MoSi₂/H-terminated diamond (100) Schottky junction
functional: ML-r²SCAN
interface energy: 2.54 J m⁻²

Re3Ta on amorphous ZrO2
functional: ML-r²SCAN
remark: a learned potential made the glass; this method failed a lab check
effective work function of the metal on the dielectric: 4.10 eV

W (Pm-3n), dilute Pd solute
functional: ML-r²SCAN
solution enthalpy referenced to the pure solute element: 0.66 eV

a-SiMgOx (Si:Mg = 87:13)
functional: ML-r²SCAN
remark: a learned potential made the glass
energy of formation (E_form): -2.91 eV atom⁻¹